Estimates for ideal, clean interfaces

P63/mmc NiAs(10-10) on Fm-3m BaF2(110) was studied in estimated r2SCAN+rVV10 (remark: this method failed a lab check: work of separation), where its work of separation equals 0.25 J m⁻².
Within estimated r2SCAN+rVV10, I4/mmm MoSi2(110) on Fm-3m HfO2(111) (remark: this method failed a lab check: work of separation) is found to have a work of separation of 1.07 J m⁻².
an orthorhombic ScAlO3(110)/tetragonal MnF2(101) stack was studied in estimated r2SCAN+rVV10, where its work of separation equals 1.32 J m⁻².
a hexagonal K3Sb(0001)/rhombohedral SmSI(0001) stack was studied in estimated r2SCAN+rVV10, where its work of separation equals 0.41 J m⁻².
Within estimated r2SCAN+rVV10, a monoclinic TaAs2(20-1)/monoclinic HgCdO2(11-1) stack (remark: this method failed a lab check: work of separation) is found to have a work of separation of 1.57 J m⁻².
a cubic ErSb(100)/tetragonal AcOCl(001) stack was studied in estimated r2SCAN+rVV10 (remark: this method failed a lab check: work of separation), where its work of separation equals 0.83 J m⁻².
P63/mmc Ru(0001) on Pnma Ca2Si(100) was studied in estimated r2SCAN+rVV10 (remark: this method failed a lab check: work of separation), where its work of separation equals 2.17 J m⁻².
a FeB-type ZrGe(010)/tetragonal Nb5Ge3(110) stack was studied in estimated r2SCAN+rVV10, where its work of separation equals 3.14 J m⁻².